A fitted model's guesses for materials that may not exist

Q: What does ML-r2SCAN+U and PBEsol+U give for calcium mercury titanium oxide (CaHgTi₂O₆) [Ama2]?
A: The refraction index is 2.49.

Task: estimate the ML-r2SCAN+rVV10 and r2SCAN result for PrTlSiO₄ [P2₁].
Answer: largest electromechanical coupling k_t² 0.72 %

Task: estimate the ML-r2SCAN+rVV10 result for Ca₃Au₂Bi₃ intermetallic [Cmcm].
Answer: 400–700 nm absorption cross section per volume of a sphere in water in the small-particle limit 12.8 μm²/μm³

Task: estimate the ML-r2SCAN meta-GGA result for Cd₂Ba₂SbAsF₂ [P4mm].
Answer: 13 component of the elastic stiffness tensor in Voigt notation 35 GPa